Task: estimate the ML-r2SCAN meta-GGA result for hexagonal Zr4InSnC2 (space group P-6m2).
Answer: K0 132 GPa